Estimates for ideal, clean interfaces

When P63/mmc Mg(10-10) on P63/mmc MnTe(0001) is calculated with ML-predicted r²SCAN+rVV10 (remark: this method failed a lab check: work of separation), the work of separation is 0.85 J/m².